According to ML-r2SCAN meta-GGA, SnZnAsP (I2₁2₁2₁, orthorhombic) has a dimensionless Fröhlich coupling strength for electrons of 0.06. At the ML-r2SCAN meta-GGA level, Au₄CoCa (Pmma, orthorhombic) shows an imaginary part of the interband dielectric function at 2 eV of 18. At the ML-HSE06 hybrid DFT level, LiCa2Al7Mo3O22 (R3) shows an estimated direct band gap of 4.0 eV. According to ML-r2SCAN with HSE06 band edges, a N substitutional on O in La₂Si₂O₇ (C2/m, monoclinic) (remark: further charges may be stable) has a (0/−) defect level below the bottom of the conduction band of 3.8 eV.